None of the values below was calculated or measured; each is a machine-learned estimate of what the named method would yield. Some random noise has been added.

With ML-predicted r2SCAN+rVV10, the relaxed separation work (lower of the values for leaving the impurity on the film or on the substrate) for In(101)/La2SiO5(-101) (X1 oxyorthosilicate structure) with 1.36 ML of F between film and substrate (remark: this method failed a lab check: a work of adhesion's change between two substrates) is about 1.3 J/m2.
Note that the ML-predicted r2SCAN+rVV10 relaxed separation work for the Co(0001)/Ti-ended Mn5Si3-type Ti5Si3(0001) boundary decorated with S at 1/4 monolayer coverage (remark: this method has passed no lab check, and failed one on pairs that react) is 2.4 J/m².
As for the Zn(0001)/Ga2O3(100) (β-gallia structure) boundary decorated with 10.4 atoms of B per square nanometre (remark: this method failed a lab check: a work of adhesion's change between two substrates), the relaxed adhesion energy (work per area to split the interface, minimized over which surface keeps the impurity) with ML-predicted r2SCAN+rVV10 comes out at about 0.50 J/m2.
Based on ML-predicted r2SCAN, the relaxed separation energy per unit area for a film of Pt3Sn(111) on TiC(001) (rock salt structure) with 2.1 atoms of Cl per square nanometre at the interface (remark: not checked against measurements) is estimated at about 1.0 J/m2.
For a system consisting of Cr(110) in contact with rutile-type TiO2(100) across an interface containing F at a coverage of 0.50 ML (remark: not checked against measurements), the ML-predicted r2SCAN relaxed separation work (lower of the values for leaving the impurity on the film or on the substrate) is 1.5 J/m².
Using ML-predicted r2SCAN, we find that the relaxed work of separation (cost per unit area of detaching the film, with the impurity on the more favourable face) for the Sn(100)/Mo-ended CuAl2-type Mo2B(001) junction incorporating 3.8 O atoms per square nanometre (remark: not checked against measurements) is 1.4 J/m².
Note on Ir(111) bonded to ZnGa2O4(001) (spinel structure) with a sheet density of 5.8e14 C atoms per cm² in between (remark: not checked against measurements): relaxed separation work with ML-predicted r2SCAN is about 0.6 J/m².
In this work, the work of separation for a film of Al3Sc(111) on FeB-type TiSi(001) with 0.95 ML of C at the interface (remark: this method has passed no lab check, and failed one on pairs that react) at the ML-predicted r2SCAN+rVV10 level is 2.2 J/m².
Going by ML-predicted r2SCAN, the film-substrate work of separation (including relaxation, with the impurity remaining on the surface where it is more stable) for the Pd(111)/Ti-ended TiB2(0001) (aluminium diboride structure) interface with an amount of S equivalent to 3/4 ML (remark: not checked against measurements) should be 1.2 J/m2.
For CuZn(110) on N-ended TaN(0001) (tungsten carbide structure) with S at 0.21 monolayer coverage between them (remark: this method has passed no lab check, and failed one on pairs that react), the work of adhesion (energy per area to part the interface into relaxed surfaces, leaving the impurity where the energy is lower) expected from ML-predicted r2SCAN+rVV10 is 1.03 J/m2.
